InTiBi in Pnma, (100) surface / ML-r²SCAN+rVV10 / work function 4.16 eV
VWRu2 in Fm-3m, (311) surface / ML-r2SCAN meta-GGA / work function 4.18 eV
RbZr2Mg2Al in P63/mmc, (0001) surface / ML-r2SCAN meta-GGA / work function 1.84 eV
FeRh4SiSn2 in I4/mcm, (101) surface / ML-r2SCAN meta-GGA / work function 4.55 eV